# Estimates from a network trained on simulations for known or invented materials

[ML-r2SCAN+U] VNi2Ra2F12 [P-1, No. 2]: hole mass = 28.0 m_e
[ML-r2SCAN+rVV10 with HSE06 band edges] Zr(0001)/zircon-type ZrSiO4(101) stack: electron barrier = 1.87 eV
[ML-r2SCAN+U+rVV10] RbKAl2Cl8 [C2/m]: hole mass = 5.6 m_e
[ML-BEEF-vdW, on RPBE's structures] Cu2FeAlS4 [I-42m], (101) surface: adsorption energy of N by BEEF-vdW = 1.66 eV
[ML-r2SCAN on a learned potential's paths] La2CuO4 [P4/ncc], O migration by the vacancy mechanism, charge: -2, path: the easiest: migration barrier = 0.67 eV
[ML-r2SCAN with HSE06 band edges] YZnPO [R-3m], Li on Zn's site (remark: further charges may be stable): transition level above valence band (0/-1) = 0.02 eV
[ML-r2SCAN with HSE06 band edges] scandium orthotantalate [P2/c, No. 13], N_O defect (remark: further charges may be stable): transition level above valence band (0/-1) = 2.14 eV